Estimated by a model fitted to DFT

Within ML-estimated r2SCAN+rVV10, P63/mmc Ru(10-10) on Fm-3m Au(100) is found to have a work of separation of 3.4 J/m².
Within ML-estimated r2SCAN+rVV10, I41/a BaWO4(112) on P21/c Bi2O3(10-1) is found to have a work of separation of 0.5 J/m².
Within ML-estimated r2SCAN+rVV10, P63/mmc Zr3Al3C5(0001) on P6/mmm LaCu2(0001) is found to have a work of separation of 2.9 J/m².
P4/mmm CuAu(110) on I222 Ag2BaSnS4(001) was studied in ML-estimated r2SCAN+rVV10 (remark: this method failed a lab check: work of separation), where its work of separation equals 1 J/m².
the Nb2AlC (0001) [P6_3/mmc]/SrO (100) [Fm-3m] interface was studied in ML-estimated r2SCAN+rVV10 (remark: this method failed a lab check: work of separation), where its work of separation equals 1.2 J/m².
Within ML-estimated r2SCAN+rVV10, the Y3Ge5 (001) [Fdd2]/Mg3NF3 (100) [Pm-3m] interface (remark: this method failed a lab check: work of separation) is found to have a work of separation of 1.1 J/m².
Within ML-estimated r2SCAN+rVV10, Fm-3m Al(110) on Pm-3m Cu3Au(100) is found to have a work of separation of 3 J/m².
P63/mcm Zr5Ge3(10-10) on I4/mcm Mo5Si3(110) was studied in ML-estimated r2SCAN+rVV10, where its work of separation equals 3.9 J/m².
the Ag (110) [Fm-3m]/SrF2 (110) [Fm-3m] interface was studied in ML-estimated r2SCAN+rVV10 (remark: this method failed a lab check: work of separation), where its work of separation equals 0.7 J/m².
Within ML-estimated r2SCAN+rVV10, the Cu (111) [Fm-3m]/WP2 (010) [Cmc2_1] interface is found to have a work of separation of 2.1 J/m².
Within ML-estimated r2SCAN+rVV10, the AgScSe2 (0001) [P-3m1]/Pb3O4 (110) [Pbam] interface is found to have a work of separation of 0.8 J/m².
Within ML-estimated r2SCAN+rVV10, the MgGeN2 (010) [Pna2_1]/Cu2ZnSnS4 (001) [I-4] interface is found to have a work of separation of 1.4 J/m².
the CuScO2 (10-10) [P6_3/mmc]/AgInSe2 (103) [I-42d] interface was studied in ML-estimated r2SCAN+rVV10, where its work of separation equals 0.8 J/m².
Within ML-estimated r2SCAN+rVV10, Pm-3m HoTl(111) on Fm-3m Ir(110) is found to have a work of separation of 4.5 J/m².
Pm-3m SrHg(100) on Fm-3m Co2MnSi(211) was studied in ML-estimated r2SCAN+rVV10, where its work of separation equals 2.4 J/m².
the TaN (10-11) [P-62m]/AgTcO4 (001) [I4_1/a] interface was studied in ML-estimated r2SCAN+rVV10 (remark: this method failed a lab check: work of separation), where its work of separation equals 2.6 J/m².